Estimates, from a fitted model

# ML-estimated energy gap [eV]; ML-estimated heat of formation [eV atom⁻¹]; ML-estimated thermal conductivity [W/(cm K)]
SnS₀.₉O₀.₁ | 1.16 -0.57 0.0107
CsTl₀.₉Cl₂.₈₅I₀.₁₅ | 2.84 -1.5 0.00305
SrAg₂HCl₃ | 3.59 -1.3 0.00476
KGaTe₂ | 1.65 -0.8 0.0127
HfWS4 | 0.99 -1.2 0.091
Cu₁.₁₅₂Ba₀.₇₆₈O₀.₉Cl₀.₁₈ | 2.51 -1.6 0.0149
NaCs₃Sn₃Se₈ | 2.13 -0.9 0.00428
Ba₁₀Si₁₆B₆O₅₁ | 7.08 -3.2 0.0203
CsTbSnSe4 (P21) | 1.95 -1.3 0.0066
LuNi₄B₃O₁₀ | 3.77 -2.2 0.0441
Li₂MnSiS₄ | 3.36 -1.2 0.0302
Ba₂LaPO₆ | 5.68 -3.3 0.0189
monoclinic MgSn₂(PO₅)₂ (P2₁/c) | 4.90 -2.4 0.054
NaHfTe2Cl13 | 3.28 -1.2 0.0056
LiHoSe₂ | 2.77 -1.9 0.0228
Cs₃Nb₁.₅Ta₀.₅AsSe₁₁ | 1.36 -0.8 0.0052
Cs₀.₇₅Rb₀.₂₅Cd₄Ga₅Te₁₂ | 1.62 -0.52 0.0079
KAl(MoO₄)₂ | 4.13 -2.4 0.0285
CsSiH₂I₃O₁₁ | 4.15 -1.1 0.0082
Tb₂Se₂S₇ | 1.87 -1.2 0.0198
orthorhombic MnCd(GeN₂)₂ (Pna2₁) | 2.17 -0.26 0.116
ZrSe₀.₃₂S₁.₆₈ | 1.58 -1.7 0.054
K2TaH9 | 5.56 -0.21 0.0224
InGaMgSe₃.₉₅S₀.₀₅ | 2.59 -0.9 0.0174
Rb4PtBr6 | 2.19 -1.5 0.00490
Ti4InS8 | 0.34 -1.4 0.0137
Ga₀.₂₂In₀.₇₈As₀.₇₆Sb₀.₂₄ | 0.36 -0.26 0.051
Cs3FeP2O8 | 2.83 -2.4 0.0187
BiOBr₀.₉I₀.₁ | 2.29 -1.2 0.0088
CdSe₀.₉Te₀.₁ | 1.61 -0.70 0.0319
ZnI₂WO₇ | 3.31 -1.3 0.0134
RbTb₂AgSe₄ | 1.75 -1.7 0.0111